Values estimated by a neural network for real and hypothetical materials (not calculations).

AcMgSi (I4/mmm) by ML-r2SCAN → longitudinal speed of sound 4.4 km/s
CoAg2 (#63) by ML-r2SCAN → product of resistivity and mean free path 12 ×10⁻¹⁶ Ω m²
silver indium diselenide (#122) by ML-r2SCAN → refractive index (RI) 2.9
Bi4IrNi (#12) by ML-r2SCAN → R(550 nm) 58 %
ordered Ba0.25Sr1.75Ca2Ga7Cu (#187) by ML-r2SCAN → lowest bare plasma energy over all polarisations 1.7 eV
potassium fluoroberyllate (#15) by ML-r2SCAN + spin-orbit coupling → SOC-induced spin-splitting parameter α (conduction band) 0.000 eV Å
CaRuIrSi2 (#119) by ML-r2SCAN → characteristic Debye temperature Θ 425 K
Ba2PdSi (#11) by ML-r2SCAN → elastic constant C11 47 GPa
La2Al2Sn3 (C2/m) by ML-r2SCAN → elastic constant C66 32 GPa
Ca2Y6Hf3Al3Rh (#8) by ML-r2SCAN → E_coh 4.6 eV/atom
Bi3Ge5AlTeO18 (#1) by ML-r2SCANh → estimated minimum vertical gap between the valence and conduction bands 3.9 eV
Hf4Cu6C15 (P-1) by ML-r2SCAN → ε2 at 2 eV excluding the intraband (Drude) term 12